Sc2Ni (Pnma) | ML-r²SCAN, quasi-harmonic to first order | mean linear thermal expansion coefficient at room temperature from r2SCAN: 11.3 ppm/°C